Properties predicted by machine learning for possibly hypothetical materials.

Compound & Space group & Method & Result \\
\hline
Ca$_{2}$Ni$_{3}$RuP$_{4}$ & Cmmm, orthorhombic & ML-r²SCAN & orientation-averaged linear expansion coefficient α(300 K) 12.4 ppm/K \\
Ca$_{3}$V$_{2}$O$_{3}$S$_{4}$ & P6$_{3}$, hexagonal & ML-r2SCAN, quasi-harmonic to first order & r2SCAN-calculated average linear thermal expansivity at room temperature 13.0 ppm/K \\
Li$_{9}$AgP$_{4}$Se$_{12}$S$_{2}$ & Pmn2$_{1}$, orthorhombic & ML-r²SCAN & orientation-averaged linear expansion coefficient α(300 K) 20.4 ppm/K \\
LaVO4 & I41/amd & ML-r2SCAN, quasi-harmonic to first order & r2SCAN-calculated average linear thermal expansivity at room temperature 3.3 ppm/K \\
NaNbO$_{2}$ & P6$_{3}$/mmc, hexagonal & ML-r²SCAN & orientation-averaged linear expansion coefficient α(300 K) 9.3 ppm/K \\
Y$_{6}$Pt$_{13}$Al$_{4}$ & Im-3m, cubic & ML-r²SCAN & orientation-averaged linear expansion coefficient α(300 K) 9.2 ppm/K \\
Sr$_{2}$S$_{3}$ & I4$_{1}$md, tetragonal & ML-r2SCAN+rVV10 & orientation-averaged linear expansion coefficient α(300 K) 19.9 ppm/K \\
Sm4HfMg3Al3Ga6 & P1 & ML-r2SCAN, quasi-harmonic to first order & r2SCAN-calculated average linear thermal expansivity at room temperature 13.0 ppm/K \\
Pr$_{2}$ScNbIn$_{2}$O$_{10}$ & C2/c, monoclinic & ML-r²SCAN & orientation-averaged linear expansion coefficient α(300 K) 7.4 ppm/K \\
LiSi$_{2}$B & P4$_{2}$/nmc, tetragonal & ML-r2SCAN, quasi-harmonic to first order & r2SCAN-calculated average linear thermal expansivity at room temperature 9.8 ppm/K \\
Mg$_{8}$Be$_{8}$Sn$_{16}$BiP$_{31}$ & P1, triclinic & ML-r²SCAN & orientation-averaged linear expansion coefficient α(300 K) 5.3 ppm/K \\
Ba2NiPtO6 & P-3m1 & ML-r²SCAN & orientation-averaged linear expansion coefficient α(300 K) 11.7 ppm/K \\
NaSc5Fe5Ag3S17 & P21 & ML-r2SCAN, quasi-harmonic to first order & r2SCAN-calculated average linear thermal expansivity at room temperature 8.9 ppm/K \\
CaLaO$_{2}$Cl & I4mm, tetragonal & ML-r2SCAN+rVV10, quasi-harmonic to first order & r2SCAN-calculated average linear thermal expansivity at room temperature 15.9 ppm/K \\
Zn$_{2}$HfO$_{4}$ & P4$_{3}$22, tetragonal & ML-r²SCAN & orientation-averaged linear expansion coefficient α(300 K) 7.4 ppm/K \\
PtPd$_{4}$ & Amm2, orthorhombic & ML-r2SCAN, quasi-harmonic to first order & r2SCAN-calculated average linear thermal expansivity at room temperature 11.5 ppm/K \\